Estimated by a model fitted to DFT

cubic GaAs, interstitial Cu next to interstitial H by surrogate HSE06 (remark: shallow levels aren't counted) -> ε(+2/0) referenced to the valence band edge 0.37 eV
SiGe, ordered as zinc blende (the real alloy is random), nearest-neighbour pair of C substituting for Si and an interstitial Li atom by ML-predicted HSE06 (remark: shallow levels aren't counted) -> position of the +1/-1 level above the VBM 1.09 eV
β-Si3N4, Mg on the Si sublattice with one Li atom in an interstitial position as its nearest neighbour by ML-HSE06 (remark: shallow levels aren't counted) -> ε(-1/-3) − E_V 5.76 eV
CuAu-I ordered InGaAs2 (P-4m2), Ag_Ga-Al_In pair, an ordered alloy by surrogate HSE06 (remark: shallow levels aren't counted) -> transition level above valence band (-1/-2) 0.44 eV
HfZrO4 (Pc), As on O's site next to Re on Hf's site, an ordered alloy by surrogate HSE06 (remark: shallow levels aren't counted) -> (-1/-2) level measured from the valence band maximum 4.6 eV
bixbyite In2O3, Hf_In-Cu_i pair by estimated HSE06 (remark: shallow levels aren't counted) -> +3/+2 thermodynamic level (from VBM) 1.02 eV
monoclinic ZrO2, Sc-on-Zr substitution directly beside the O_i defect by surrogate HSE06 (remark: shallow levels aren't counted) -> (0/-1) level measured from the valence band maximum 1.3 eV
2H-AlN, As substituting for N in the first coordination shell of the N_i defect by ML-estimated HSE06 (remark: shallow levels aren't counted) -> ε(+3/+2) referenced to the valence band edge 0.95 eV